ZrNi2H4 [I41/a]
functional: ML-PBEsol
shear modulus: 63 GPa

Ba2ZnSnSe4 [P-4, no. 81]
functional: ML-r2SCAN
shear modulus: 15.9 GPa

Dy2HoZn15Pt6 [P-42m]
functional: ML-r2SCAN
shear modulus: 41.0 GPa

As2Mo3O14 [P2/c, no. 13]
functional: ML-r²SCAN+U
shear modulus: 48.0 GPa

Mg18Co7Si8Ni7Sn8 [P3m1, no. 156]
functional: ML-r2SCAN
shear modulus: 55 GPa

CaPd4Au8 [I4/mmm]
functional: ML-r2SCAN
shear modulus: 32.9 GPa

CsInP4 [Pnma, no. 62]
functional: ML-r²SCAN+rVV10
shear modulus: 20.2 GPa

CuPtO3 [Pnma, no. 62]
functional: ML-r²SCAN+U
shear modulus: 69 GPa